Estimates from a network trained on simulations for possibly hypothetical materials.

## non-crystalline W62As16Se12S10 (at.%)
ML-r²SCAN+rVV10 results
remark: a learned potential made the glass
formation energy per atom: 0.12 eV per atom

## non-crystalline TiO2–Bi2O3 (92.5 mol% TiO2, 7.5 mol% Bi2O3)
ML-r²SCAN+rVV10 results
remark: a learned potential made the glass
formation energy per atom: -3.08 eV per atom

## amorphous Ge60Si25Zr15 oxide
ML-r²SCAN+rVV10 results
remark: a learned potential made the glass
formation energy per atom: -2.28 eV per atom

## non-crystalline B2O3–Y2O3–TeO2 (73.8 mol% B2O3, 20.4 mol% Y2O3, 5.8 mol% TeO2)
ML-r²SCAN+rVV10 results
remark: a learned potential made the glass
formation energy per atom: -2.79 eV per atom

## amorphous Mn74Al18Te8 oxide
ML-r²SCAN+rVV10 results
remark: a learned potential made the glass
formation energy per atom: -1.89 eV per atom

## non-crystalline Zr0.8La0.2O1.76N0.09
ML-r²SCAN+rVV10 results
remark: a learned potential made the glass
formation energy per atom: -3.59 eV per atom

## non-crystalline Si0.6Al0.25B0.15O1.26N0.36
ML-r²SCAN+rVV10 results
remark: a learned potential made the glass
formation energy per atom: -2.47 eV per atom

## non-crystalline TiO2-HfO2-SiO2 (molar ratio 48:27:25)
ML-r²SCAN+rVV10 results
remark: a learned potential made the glass
formation energy per atom: -3.31 eV per atom

## non-crystalline Sn14Ge42Te37S7 (at.%)
ML-r²SCAN+rVV10 results
remark: a learned potential made the glass
formation energy per atom: -0.01 eV per atom

## non-crystalline TiO2-GeO2-ZrO2 (molar ratio 59:25:16)
ML-r²SCAN+rVV10 results
remark: a learned potential made the glass
formation energy per atom: -2.95 eV per atom

## non-crystalline HfO2–ZnO–ZrO2 (58 mol% HfO2, 34 mol% ZnO, 8 mol% ZrO2)
ML-r²SCAN+rVV10 results
remark: a learned potential made the glass
formation energy per atom: -3.17 eV per atom

## non-crystalline Bi0.49Al0.28Mg0.23O0.55N0.55
ML-r²SCAN+rVV10 results
remark: a learned potential made the glass
formation energy per atom: -1.40 eV per atom

## amorphous Ti45Co31Al24
ML-r2SCAN results
remark: a learned potential made the glass
formation energy per atom: -0.23 eV per atom

## amorphous Al74Sn19P7 oxide
ML-r²SCAN+rVV10 results
remark: a learned potential made the glass
formation energy per atom: -2.81 eV per atom

## amorphous Si87Co13 oxynitride with 93% N
ML-r²SCAN+rVV10 results
remark: a learned potential made the glass
formation energy per atom: -1.13 eV per atom

## non-crystalline Si0.6Mg0.4O1.18N0.28
ML-r²SCAN+rVV10 results
remark: a learned potential made the glass
formation energy per atom: -2.59 eV per atom